Estimates, from a fitted model

# ML-estimated volume per atom [Å³]; ML-estimated enthalpy of formation [eV/at.]
Na2Sb2H2S2O11, 12.96, -1.59
N2NdAsO6, 13.93, -1.41
SrCr2Bi2O7, 12.83, -2.08
Li2MgSnSe4, 25.4, -1.07
Na0.25Rb0.75, 77.3, 0.03
TeO2F2, 14.05, -1.44
SrCaTa2O7, 13.43, -3.29
GdSi2, 18.61, -0.61
Nd2Sb4Co3, 20.9, -0.65
Rb2YBr5, 37.0, -2.16
GdPdSe, 21.1, -1.37
SbO6Zr3N, 12.86, -2.93
O5K10Br4S2, 26.7, -1.76
CaAl2Br12, 35.0, -1.28
CdNiH12C4, 9.48, -0.04
BaCuPHO5, 12.32, -2.26
VSb2N0.8I0.2Cl14, 28.2, -0.77
Ba3Al3N5, 16.50, -1.24
SiGdO2N, 13.03, -2.90
AgLuSiS4, 21.3, -1.22
Mg2.95Cs0.05SiO4F2 [Pnma, #62], 10.62, -3.42
FeH6SO7, 9.11, -1.26